# Properties predicted by machine learning for possibly hypothetical materials (not calculations)

When NiBIO6 in P212121 is calculated with ML-r2SCAN, the maximum local spin magnetic moment μ_spin within a sphere is 1.66 μ_B.
We ran ML-r2SCAN+rVV10 on potassium(110)/tungsten carbide-structured molybdenum monocarbide (10−10) and found that its vertical distance across the interface is 2.48 angstrom.
When AgPt3Y2 in Pmm2 is calculated with ML-r2SCAN, the spectral width of the hyperbolic regime is 0.000 eV.
When Be2BiNi30Ru3Zr6 in P4/mmm is calculated with ML-r2SCAN, the estimated E_gap with SO coupling is 0.00 eV.
We ran ML-HSE06 on a vacancy on the Na sublattice (VNa) in BaBi2Na4 in R-3m (remark: further charges may be stable) and found that its trap depth Ec − Et (-1/0) is 0.62 eV.
When BaBiSnZn2 in I-4m2 is calculated with ML-r2SCAN+rVV10, the cohesion energy is 2.73 eV per atom.
When CsHoLi2O8P2 in P-3m1 is calculated with ML-r2SCAN, the me* (DOS) is 0.57 mₑ.
We ran ML-r2SCAN on Al5O4(TeO3)2F3 in Imm2 and found that its wavenumber of the most intense infrared band is 566 cm^-1.
We ran ML-r2SCAN on TiZr2N4 in R-3m and found that its Young modulus is 256 GPa.
We ran ML-r2SCAN+rVV10 on DyPd3Pr3Rb4Ru in P-6m2 and found that its mass per unit volume is 5.23 g/cc.
We ran ML-r2SCAN on Rb2Ca(SeO3)2 in P42/n and found that its mass per unit volume is 3.89 g/cc.
When a H interstitial (H_i) in LaP3Si in P21/c (in the growth that favours it most) is calculated with ML-r2SCAN with HSE06 band edges (remark: further charges may be stable), the E_f(q = +1, EF = E_VBM) is 0.39 eV.
We ran ML-r2SCAN on Bi2CaHfO4Y2 in I-4 and found that its phonon band center is 245 cm^-1.
We ran ML-r2SCAN+rVV10 on F8Fe2Ti in C2/m and found that its estimated volume deformation potential of the band gap aV is 1.01 eV.
When AgGa2Ni2 in Cm is calculated with ML-r2SCAN, the luminous transmittance of a 10 nm thick film is 31.4 %.
When CoCs2O2 in Pbam is calculated with ML-HSE06, the birefringence is 0.077.
We ran ML-r2SCAN on a neutral vacancy on the As sublattice (VAs) in As2CaCu2 in I4/mmm (As-rich) and found that its unrelaxed formation energy E_f is 1.12 eV.
When NbZnPtGa in I-4m2 is calculated with ML-r2SCAN, the spectral width of the hyperbolic regime is 0.000 eV.
When a Cu interstitial (Cu_i) in MgO3Si in R-3 is calculated with ML-r2SCAN, against HSE06's band edges, the trap depth of the deepest defect level, relative to the nearest band edge is 2.41 eV.
We ran ML-r2SCAN+U on Tl4Ni4C7O7 in Imma and found that its Weiss temperature is -70 K.
We ran ML-r2SCAN on Co3Ge3Mo2Rh7V3 in Cmm2 and found that its minimum plasma energy ħω_p is 1.60 eV.
We ran ML-r2SCAN on In4Pd16Pt9W6Zr2 in P-31m and found that its interband ε2 at 1.5 eV is 30.1.
We ran ML-r2SCAN+rVV10 on Zn3TeS2 in Fdd2 and found that its Debye temperature from the mean phonon frequency is 349 K.
When As2GaMg2 in P-3m1 is calculated with ML-r2SCAN+rVV10, the interband ε2 at 0.5 eV is 4.00.